Estimates from a network trained on simulations for materials that may not exist

With ML-r2SCAN+rVV10, we obtain for TaB (111) with a K (110) overlayer (remark: this method failed a lab check) a work of adhesion (capped at twice the metal surface energy) of 0.258 J/m². Calculations on Li3PO4 (010) with a Rh (001) overlayer with ML-r2SCAN+rVV10 (remark: this method failed a lab check) yield a work of adhesion (capped at twice the metal surface energy) of 0.80 J/m². With ML-r2SCAN+rVV10, we obtain for CoSi2 (111) with an Y (0001) overlayer (remark: this method failed a lab check) a work of adhesion (capped at twice the metal surface energy) of 2.44 J/m². Calculations on CoSi (001) with a V (110) overlayer with ML-r2SCAN+rVV10 (remark: this method failed a lab check) yield a work of adhesion (capped at twice the metal surface energy) of 4.70 J/m². Calculations on Zr-terminated Zr2SnC (0001) with a Ni (111) overlayer with ML-r2SCAN+rVV10 (remark: this method failed a lab check) yield a work of adhesion (capped at twice the metal surface energy) of 4.68 J/m². With ML-r2SCAN+rVV10, we obtain for MoSi-terminated Mo3Si (001) with a Fe (110) overlayer (remark: this method failed a lab check) a work of adhesion (capped at twice the metal surface energy) of 4.17 J/m². With ML-r2SCAN+rVV10, we obtain for Pd2Si (10−11) with a NiAl (110) overlayer (remark: this method failed a lab check) a work of adhesion (capped at twice the metal surface energy) of 2.67 J/m². With ML-r2SCAN+rVV10, we obtain for LaPO4 (010) with a W (110) overlayer (remark: this method failed a lab check) a work of adhesion (capped at twice the metal surface energy) of 0.89 J/m². Calculations on Pt(001) on Ta-ended TaB2(0001) (aluminium diboride structure) with ML-r2SCAN+rVV10 (remark: this method failed a lab check) yield a work of adhesion (capped at twice the metal surface energy) of 5.0 J/m². Calculations on ZnWO4 (010) with a CuAu (101) overlayer with ML-r2SCAN+rVV10 (remark: this method failed a lab check) yield a work of adhesion (capped at twice the metal surface energy) of 0.73 J/m². With ML-r2SCAN+rVV10, we obtain for Mg(0001) on SnO2(100) (rutile structure) (remark: this method failed a lab check) a work of adhesion (capped at twice the metal surface energy) of 1.55 J/m². Calculations on NaCl (001) with a NiAl (110) overlayer with ML-r2SCAN+rVV10 (remark: this method failed a lab check) yield a work of adhesion (capped at twice the metal surface energy) of 0.262 J/m². Calculations on V(110) on TiSi(001) (FeB structure) with ML-r2SCAN+rVV10 (remark: this method failed a lab check) yield a work of adhesion (capped at twice the metal surface energy) of 4.11 J/m². Calculations on Mo-terminated Mo3Si (001) with a TiAl (101) overlayer with ML-r2SCAN+rVV10 (remark: this method failed a lab check) yield a work of adhesion (capped at twice the metal surface energy) of 3.81 J/m². Calculations on LaInO3 (100) with a Cu (001) overlayer with ML-r2SCAN+rVV10 (remark: this method failed a lab check) yield a work of adhesion (capped at twice the metal surface energy) of 1.47 J/m². Calculations on SrMoO4 (001) with a Fe (110) overlayer with ML-r2SCAN+rVV10 (remark: this method failed a lab check) yield a work of adhesion (capped at twice the metal surface energy) of 1.22 J/m². Calculations on Ni(111) on ZrC(110) (rock salt structure) with ML-r2SCAN+rVV10 (remark: this method failed a lab check) yield a work of adhesion (capped at twice the metal surface energy) of 4.26 J/m². With ML-r2SCAN+rVV10, we obtain for BaF2 (111) with a Zn (0001) overlayer (remark: this method failed a lab check) a work of adhesion (capped at twice the metal surface energy) of 0.384 J/m². Calculations on Na(110) on VSi-ended V3Si(001) (A15 structure) with ML-r2SCAN+rVV10 (remark: this method failed a lab check) yield a work of adhesion (capped at twice the metal surface energy) of 0.53 J/m². With ML-r2SCAN+rVV10, we obtain for V-terminated SrVO3 (001) with a W (110) overlayer (remark: this method failed a lab check) a work of adhesion (capped at twice the metal surface energy) of 3.42 J/m². With ML-r2SCAN+rVV10, we obtain for MoN (0001) with an Au (111) overlayer (remark: this method failed a lab check) a work of adhesion (capped at twice the metal surface energy) of 1.76 J/m². Calculations on V-terminated V3Si (111) with a RuAl (110) overlayer with ML-r2SCAN+rVV10 (remark: this method failed a lab check) yield a work of adhesion (capped at twice the metal surface energy) of 4.24 J/m². With ML-r2SCAN+rVV10, we obtain for MgF2 (101) with an Au (001) overlayer (remark: this method failed a lab check) a work of adhesion (capped at twice the metal surface energy) of 0.437 J/m². Calculations on Pd2Si (10−11) with a Cu (111) overlayer with ML-r2SCAN+rVV10 (remark: this method failed a lab check) yield a work of adhesion (capped at twice the metal surface energy) of 2.72 J/m².